Machine-learning estimates, not calculations

At the ML-HSE06 level, one Fe atom in an interstitial position immediately neighbouring a single O interstitial in α-quartz SiO2 shows an energy released by the reaction Fe_i(0) + O_i(-1) → Fe_i–O_i(-1) of 2.82 eV.

At the ML-HSE06 level, an interstitial Fe atom in the first coordination shell of an interstitial Fe atom in diamond cubic Si in Fd-3m shows a binding energy for Fe_i(0) + Fe_i(0) → Fe_i–Fe_i(0) of 0.35 eV.

At the ML-estimated HSE06 level, substitutional Ga on the N sublattice paired with substitutional Sn on the Si sublattice in β-Si3N4 shows a binding energy of the pair in charge state -3 of -0.03 eV.

According to ML-predicted HSE06, the 1NN complex of H at an interstitial site with the Re_Ge substitutional defect in zinc-blende SiGe (an ordered alloy) (remark: shallow levels aren't counted) has a E_C − ε(+1/0) of 0.49 eV.

According to ML-r2SCAN, vacancy-mediated Br diffusion in GeO2 in P42/mnm (rutile, on O's site, paired with a vacancy of O, charge +3) has an activation energy for migration of 2.51 eV.

According to estimated HSE, the complex formed by vanadium incorporated on the carbon sublattice and sulfur incorporated on the carbon sublattice in 4H-SiC has an E_bind (neutral defects, positive = bound) of 1 eV.

According to ML-estimated HSE06, substitutional indium on the hafnium sublattice paired with selenium in place of one oxygen atom in monoclinic HfO2 in P21/c has a neutral-state association energy of 1.79 eV.

At the ML-r2SCAN level, Co on interstitial sites in charge state -1 in BN in P63/mmc (hexagonal) shows an energy barrier for diffusion (excluding formation) of 0.18 eV.